Machine-learning estimates, not calculations

crystal; functional; remark; interface separation energy [J m⁻²]
Hf(0001) on Gd₃GaO₆(110); ML-predicted r2SCAN+rVV10; this method failed a lab check: work of separation; 2.3
CdTe(110) on NaTmS₂(0001); ML-predicted r2SCAN+rVV10; -; 0.3
Sr₂In₂O₅(100) on BiOBr(001); ML-predicted r2SCAN+rVV10; -; 0.5
Cs₂PbCl₆(111) on Sb₂Te₃(0001); ML-predicted r2SCAN+rVV10; -; 0.2
PdTe(0001) on Bi₂Se₃(0001); ML-predicted r2SCAN+rVV10; this method failed a lab check: work of separation; 0.8
MgAu(110) on Hf₅Ge₃(101̄0); ML-predicted r2SCAN+rVV10; -; 3
Ca(110) on TmNiSb(110); ML-predicted r2SCAN+rVV10; this method failed a lab check: work of separation; 1.7
P63/mcm Ti5Si3(0001) on P-3m1 CaMg2As2(0001); ML-predicted r2SCAN+rVV10; this method failed a lab check: work of separation; 2.2